# Estimates from a network trained on simulations for possibly hypothetical materials (not calculations)

With ML-HSE, we obtain for an O vacancy in indium orthoborate (C2/c) (remark: further charges may be stable) an ε(+/0) − E_v of 2.98 eV.

With ML-r2SCAN+rVV10, we obtain for hexagonal NbN (10-10) grown on SiC (100) (F-43m) (remark: this method failed a lab check) an ideal work of separation of 3.20 J/m^2.

With ML-r2SCAN+U, we obtain for Fe7Tc(AsO4)8 (Pm) an effective mass of holes of 12.1 m0.

With ML-r²SCAN, we obtain for Mg2Al3Sn (R-3m) a ħω_p of 7.49 eV.

With ML-r²SCAN, we obtain for Mo2B on InGaP2(110) an energy per unit interface area of 1.34 J/m^2.

With ML-HSE06 + SOC, we obtain for the junction between Al0.9375Ga0.0625As0.9375Sb0.0625 and In0.1875Ga0.8125As grown on GaAs(110) (remark: this method failed a lab check) a band offset CBM(In0.1875Ga0.8125As) − CBM(Al0.9375Ga0.0625As0.9375Sb0.0625) of -0.24 eV.

Calculations on AgCdInS3 (Cm) with ML-r2SCAN and r2SCAN+rVV10 yield a static ε_r of 9.5.

Calculations on a Sb-on-Al antisite defect in GaAl2Sb3 (Cc) with ML-r2SCAN+rVV10 with HSE06 band edges (remark: further charges may be stable) yield an ε(+/0) − E_v of 0.91 eV.

Calculations on Mn4V5Co2Pt2Rh13 (P4mm) with ML-r²SCAN yield a shear modulus G of 102 GPa.

Calculations on F-43m CdTe(110) on Fm-3m CaS(100) with ML-r2SCAN+rVV10 with HSE06 band edges yield a band offset VBM(CdTe) − VBM(CaS) of 0.82 eV.

With ML-r2SCAN+rVV10, we obtain for LiBiGeS4 (P21/c) an effective mass of holes of 1.24 m0.

Calculations on Ge8Sb51Se41 glass with ML-r²SCAN (remark: a learned potential made the glass) yield an ε_s of 31.5.

With ML-GGA-PBEsol, we obtain for the (100) Y3O4 surface (Fd-3m) a surface energy per unit area of 0.91 J/m^2.

Calculations on the tellurium–selenium anti-site defect pair in ordered BaTe0.5Se2.5 (Pmmn) (charge: 0) with ML-r²SCAN yield an energy required to interchange two atoms on nearby lattice sites of 0.52 eV.

With ML-r2SCAN+U and HSE06, we obtain for FeVF6 (R-3) an optical permittivity ε_opt of 2.65.

With ML-r²SCAN, we obtain for LuScAl4O4 (R-3m) a formation enthalpy of -2.38 eV per atom.

Calculations on BaSc5O11 (P2_1/c) with ML-r2SCANh yield an optical permittivity ε_opt of 4.10.

Calculations on monoclinic Al2O3 (100) with a cubic LaSe (100) overlayer with ML-r2SCAN+rVV10 with HSE06 band edges (remark: this method failed a lab check) yield a Schottky barrier Φ_n of 0.90 eV.

Calculations on Rb2BaVF6 (Fm-3m) with ML-r2SCAN+U yield an effective mass of holes of 23.7 m0.

With ML-r²SCAN, we obtain for Zn0.88Pb0.12O glass (remark: a learned potential made the glass) an ε_s of 13.8.

Calculations on amorphous As21Ge7Si64Te8 with ML-r2SCAN+D3 (remark: a learned potential made the glass) yield an energy of formation per atom of -0.21 eV per atom.

Calculations on Si0.81La0.19OxNy glass (N/(N+O) = 0.19) with ML-r2SCAN with HSE06's shift (remark: a learned potential made the glass; this method failed a lab check) yield a predicted optical gap E_opt from Tauc extrapolation of 5.49 eV.

With ML-GGA-PBEsol, we obtain for Zr2N3 (Pnma) a formation enthalpy of -1.53 eV per atom.

Calculations on the (111) Cu5ZnAl4 surface (P4/mmm) with ML-r²SCAN yield a surface energy per unit area of 1.20 J/m^2.